{"formula": "Al4CuRu3", "sg": "Pmmm", "xc": "ML-DFT-r2SCAN", "imaginary part of the dielectric constant due to interband transitions at 0.5 eV": 30.4}
{"formula": "ZnGe2P2", "sg": "P-3m1", "xc": "ML-r2SCAN+rVV10", "imaginary part of the dielectric constant due to interband transitions at 0.5 eV": 1.63}
{"formula": "Au2OsZn8", "sg": "Immm", "xc": "ML-DFT-r2SCAN", "imaginary part of the dielectric constant due to interband transitions at 0.5 eV": 55}
{"formula": "ScAuCu2Se4", "sg": "I-42m", "xc": "ML-DFT-r2SCAN", "imaginary part of the dielectric constant due to interband transitions at 0.5 eV": 37.2}
{"formula": "CaPdSi2Al", "sg": "P4/nmm", "xc": "ML-DFT-r2SCAN", "imaginary part of the dielectric constant due to interband transitions at 0.5 eV": 44.8}
{"formula": "Ga2CrTi3", "sg": "Cmmm", "xc": "ML-DFT-r2SCAN", "imaginary part of the dielectric constant due to interband transitions at 0.5 eV": 36.8}
{"formula": "FeAg2MoPt2Rh4", "sg": "C2/m", "xc": "ML-DFT-r2SCAN", "imaginary part of the dielectric constant due to interband transitions at 0.5 eV": 114}
{"formula": "La2Ni3PdGa4", "sg": "Amm2", "xc": "ML-DFT-r2SCAN", "imaginary part of the dielectric constant due to interband transitions at 0.5 eV": 92}
{"formula": "Ag4MgGa", "sg": "C2/m", "xc": "ML-DFT-r2SCAN", "imaginary part of the dielectric constant due to interband transitions at 0.5 eV": 68}
{"formula": "Ta4N", "sg": "Pm-3m", "xc": "ML-DFT-r2SCAN", "imaginary part of the dielectric constant due to interband transitions at 0.5 eV": 38.5}
{"formula": "Y3Pt2Ga7", "sg": "Cmmm", "xc": "ML-DFT-r2SCAN", "imaginary part of the dielectric constant due to interband transitions at 0.5 eV": 64}
{"formula": "Co2TlTi18Se6", "sg": "P-62m", "xc": "ML-DFT-r2SCAN", "imaginary part of the dielectric constant due to interband transitions at 0.5 eV": 69}